Li8MgO (P4/nmm), (001) surface by ML-r²SCAN → surface energy per unit area 0.43 J/m²
(11-20) Al3Si2Ge2N3 surface (#160) by ML-r²SCAN → surface energy per unit area 1.48 J/m²
(114) YW6Ir6 surface (#71) by ML-r²SCAN → surface energy per unit area 2.84 J/m²
(21-2) Sr2B2N3I surface (#2) by ML-r²SCAN → surface energy per unit area 0.53 J/m²